At room temperature, LiYC2O6 has an ML-estimated volume per atom of 10.78 Å³ per atom.
Subject: Na3ZnNF4O3 ML-estimated atomic volume
Hi, the value is 12.5 Å³ per atom.
Right, the ML-estimated volume per atom of CsLaTe₂ is 43.4 Å³.
Key facts about Bi3Cl7
• ML-estimated atomic volume: 26.9 Å³
Lu₂₆Sc₈Ga₉ has an ML-estimated average volume per atom of 24.7 Å³ at room temperature.
For the model, LaZr₂Al₃ gets an ML-estimated atomic volume Ω of 21.7 Å³.
The room-temperature ML-estimated volume per atom for Na0.47Bi0.47Ba0.06Ti0.99V0.01O3 is approximately 11.68 Å³.
We study CoNi₂.₅Pt₂.₅, whose ML-estimated atomic volume Ω is 12.84 Å^3.
Does anyone have the ML-estimated volume per atom of Te3K2I4O20 handy?
It's 15.51 Å³/atom.
Similarly, the ML-estimated volume per atom of KYbSe₄F is 24.6 Å³/atom.
Parameter used for Cr₃Sb — ML-estimated volume per atom: 14.84 Å³/atom
The ML-estimated average volume per atom of Ni₀.₉₄Ir₀.₀₆ is 10.92 Å³/atom (room temperature).